Estimates for ideal, clean interfaces

When P6/mmm HfB2(0001) on Pnma YScO3(110) is calculated with surrogate r2SCAN+rVV10 (remark: this method failed a lab check: work of separation), the W<sub>sep</sub> is 2.42 J/m².

We ran surrogate r2SCAN+rVV10 on ZrIr<sub>3</sub>(111) on cubic ZrO<sub>2</sub>(111) (remark: this method failed a lab check: work of separation) and found that its W<sub>sep</sub> is 1.54 J/m².